Estimates, from a fitted model

Columns: ML-estimated enthalpy of formation [eV/atom]; ML-estimated linear thermal expansion coefficient [10⁻⁶ K⁻¹]; ML-estimated Young's modulus [GPa]
YbAl₃Ga₄O₁₂ -2.9 6.7 266
chromium hexafluoride -2.0 31.6 19.0
ErAsO₄ -2.7 5.4 160
FeC₂N₃ 0.21 10.4 77
Cr1.69Ga0.31O3 -2.4 7.1 263
Tb₀.₁Gd₀.₉S₁.₀₀₇O₀.₀₁₅ -2.3 12.9 118
Al₃La₂Y [P6/mmm, no. 191] -0.49 11.8 91
Sr₂NiMo₃O₁₂ -2.3 12.6 86
Sc₆N₅ -2.0 8.5 303
Li₄CuO₃ -1.8 18.2 137
GePbO₄ -1.4 5.1 196
CoFe₂ -0.08 9.3 211
BeFeSe₂ -0.62 11.1 67
Ba₄O₉Sb₂ -2.6 12.6 96
Y0.97Sc0.03H1.92 -0.78 14.0 139
Ba₂YF₇ -4.3 19.3 78
TaPt8 -0.34 8.8 236
ErBrO -3.3 16.7 67
InFe₂ 0.08 16.5 131
NaClF₄ -1.5 41.9 22.0
Bi4TeSe3BrCl3 -0.60 19.7 32.0
Na₂CdBr₄ -1.5 31.7 21.4
ZnH₂Cl₂O -1.3 23.3 25.6
Ta2Al3 -0.29 8.9 231